# Surrogate-model predictions

Formula  Space group  Functional  Average volume per atom [Å³/atom]
HfSePt  Fmmm  ML-r2SCAN  20.3